Calculated results with some random noise added

crystal & symmetry & system & method & remark & result \\
\hline
zinc-blende GaAs & - & Ga_As-Zn_Ga complex & approximate HSE06 & - & binding energy (positive if they attract) (Ga_As(0) + Zn_Ga(-1) → Ga_As–Zn_Ga(-1)) 0.59 eV \\
bixbyite In2O3 & - & Mo occupying one In site adjacent to substitutional Sn on the In site & approximate HSE06 & - & binding energy (positive if they attract) (Mo_In(+3) + Sn_In(+1) → Mo_In–Sn_In(+4)) -0.97 eV \\
cubic BN & - & one C atom in place of a host B atom immediately neighbouring the O_N substitutional defect & approximate HSE06 & - & +2/+1 level relative to the VBM 1.57 eV \\
SrTiO3 & I4/mcm & Br_i with charge -1, tetragonal & approximate r2SCAN & r2SCAN's barrier changed by +0.34 eV from the smaller supercell to the larger, so it may not be converged in the cell's size & migration energy (in all three dimensions) 1.77 eV \\